Values estimated by a neural network for real and hypothetical materials:

[ML-r²SCAN] rhombohedral ZnInAsTe [R3m, no. 160]: ε(0) = 13.2
[ML-r²SCAN] a-Al₂O₃ with a Cd₃Zr overlayer (remark: a learned potential made the glass; this method failed a lab check): effective work function = 3.73 eV
[ML-HSE06] C6H8CdN10S2 [P21/c]: ε_inf = 2.93
[ML-r²SCAN] tetragonal Tl₃Zn₂F₇ [I4/mmm, no. 139], at T = 300 K: lattice thermal conductivity without isotope scattering = 1.05 W/m-K
[ML-r²SCAN] tetragonal Ni₂IrGa₃ [P4/mmm, no. 123], (001) surface plane: vacuum work function = 4.28 eV
[ML-r2SCAN+rVV10] monolayer MoSi₂N₄/Rh (111): unrelaxed W_sep = 0.55 J/m²
[ML-r²SCAN] orthorhombic NaMg₃NbO₆ [Pbam, no. 55]: ε_inf = 3.50
[ML-r2SCAN+U] trigonal SrMnSbO₆ [P312, no. 149]: predicted bandgap energy = 0.00 eV
[ML-r2SCAN+D3] a-S₄₃Ge₃₀Se₂₇ (remark: a learned potential made the glass): formation energy per atom (ΔE_f) = -0.21 eV per atom
[ML-r2SCAN+rVV10 with HSE06 band edges] cubic HfN (100)/orthorhombic Sr₃SiO (100) (remark: this method failed a lab check): Φ_Bn = 0.62 eV
[ML-r2SCAN+rVV10] double-layer Ni₂CrTe₂ (remark: this method failed a lab check): W_sep = 0.396 J/m²
[ML-r2SCAN+rVV10] amorphous Hf51Si36Te13 oxide (remark: a learned potential made the glass): mass per unit volume = 6.09 g/cc
[ML-r²SCAN] a-AlO₁.₂₉N₀.₁₄ (remark: a learned potential made the glass): static dielectric constant = 8.7
[ML-r2SCAN+rVV10 with HSE06 band edges] cubic YNiSb (100)/SnSe (010) [Cmcm] heterojunction: band offset VBM(film) − VBM(substrate) = 0.43 eV
[ML-r2SCAN+rVV10] cubic LaMg (110)/hexagonal AgAlO₂ (101̄0) interface (remark: this method failed a lab check): ideal work of separation = 2.41 J/m²
[ML-r²SCAN] monoclinic Ni₂ZrO₄ [C2/m, no. 12], (100) surface plane: ionization potential = 5.56 eV
[ML-r²SCAN] monoclinic K₂Ra₂BaO₄ [C2/m, no. 12]: G-modulus = 16.6 GPa
[ML-r2SCAN+rVV10] double-layer Mg₂Al₂Se₅ (remark: this method failed a lab check): W_sep = 0.239 J/m²
[ML-HSE06 with spin–orbit coupling] AlAs₀.₉₃₇₅Sb₀.₀₆₂₅/Cd₀.₅₆₂₅Mg₀.₄₃₇₅S heterojunction on a (001) GaAs substrate (remark: this method failed a lab check): band offset VBM(first layer) − VBM(second layer) = 1.64 eV
[ML-r²SCAN] trigonal HfRh₂Mn₆ [P3̄1m, no. 162]: bulk modulus B = 111 GPa
[ML-r²SCAN] monoclinic KTl₃(SeO₃)₂ [C2/m, no. 12] (remark: without LO-TO splitting): maximum zone-center phonon frequency (no LO-TO splitting) = 773 cm⁻¹
[ML-r2SCAN+rVV10] double-layer Bi₂Te₂Se (remark: this method failed a lab check): W_sep = 0.294 J/m²
[ML-r2SCAN with HSE06 band edges] Sm–InAlP₂ (001) interface (remark: this method failed a lab check; 4f levels left out): Φ_Bn = 0.70 eV
[ML-r2SCAN+rVV10] tetragonal RbKMg₂H₂F₄ [I4/mmm, no. 139]: predicted bandgap energy = 5.81 eV
[ML-r2SCAN with HSE06 band edges] ScNi–diamond (110) interface (remark: this method failed a lab check): Φ_Bn = 4.30 eV
[ML-r²SCAN] tetragonal Ca₈Y₂₁Ti₃ [P4̄n2, no. 118]: plasma frequency = 1.09 eV
[ML-r2SCAN+rVV10] amorphous Si57Ni28B15 oxynitride with 20% N (remark: a learned potential made the glass): E = 84 GPa
[an ML model of a dielectric-dependent hybrid with spin–orbit coupling] YGaO3/SrSnO3 on PbSnO3(001) (remark: this method failed a lab check): band offset VBM(first layer) − VBM(second layer) = 0.61 eV
[ML-r2SCAN+rVV10] triclinic Ba₂Sr₃CaS₆ [P1̄, no. 2]: bulk modulus B = 51.4 GPa
[ML-r2SCAN+D3] a-Se₁₀Si₁₀Te₈₀ (remark: a learned potential made the glass): formation energy per atom (ΔE_f) = 0.05 eV per atom
[ML-r2SCAN, quasi-harmonic to first order] rhombohedral LaTa₄S₈ [R3̄m, no. 166]: r2SCAN-calculated average linear thermal expansivity at T = 300 K = 8.2 10⁻⁶/K
[ML-r2SCAN+rVV10] triclinic Sc(NH₃)Cl₃ [P1̄, no. 2], (100) surface plane, from the bulk band edges: ionization potential = 7.78 eV